Compound & Space group & Method & Bulk modulus K [GPa] \\
\hline
tetragonal Ru6 Sb2 Ti5 & I4/mmm, #139 & ML-DFT (r2SCAN) & 187 \\
tetragonal Nb3 O10 Rb1 Sr2 & P4/mmm, #123 & ML-DFT (r2SCAN) & 93 \\
TbFe6Si2Ge4B2 & R32 & ML-DFT (r2SCAN) & 140 \\
orthorhombic B2 Ir1 Nb2 & Cmcm, #63 & ML-DFT (r2SCAN) & 285 \\
rhombohedral Ga3 Mg2 Mn1 & R$\bar{3}$m, #166 & ML-DFT (r2SCAN) & 68 \\
orthorhombic Fe1 Gd6 Hf5 & Immm, #71 & ML-DFT (r2SCAN) & 58 \\
hexagonal Ag1 Ga2 In1 La1 & P$\bar{6}$m2, #187 & ML-DFT (r2SCAN) & 73 \\
α-lithium orthoborate & - & ML-DFT (r2SCAN) & 79 \\